Estimates, from a fitted model

compound | ML-estimated Young's modulus [GPa]
zirconium phosphide (Zr6P) is 140
MoCoSn is 180
Nb0.3Co2.7 is 230
rubidium rhenium technetium fluoride (Rb6Re2TcF18) is 34
Ni2Sn2Zr intermetallic is 130
zirconium titanium oxide (Zr0.5Ti1.5O4) [Pbcn] is 220
hafnium telluride (Hf5Te8) is 75
Al5Cu4Pt intermetallic [Pm-3m] is 160